Output of a DFT surrogate (not first-principles results).

ML-r2SCAN meta-GGA run on Ni3Be–a-ZrO2 interface (remark: a learned potential made the glass) finished: W_sep (unrelaxed) = 2.37 J m-2
ML-r2SCAN meta-GGA run on amorphous (Al2O3)0.57(Ta2O5)0.43 (remark: a learned potential made the glass) finished: predicted bandgap with tail states = 3.81 eV
ML-PBEsol+U run on Ba15Cu8CdW8O48 (space group Fddd) (remark: without LO-TO splitting) finished: highest optical phonon frequency at Γ = 841 cm^-1
ML-HSE06 hybrid DFT run on rhombohedral AuCa6N3Br2 (space group R-3c) finished: predicted VBM–CBM gap = 2.30 eV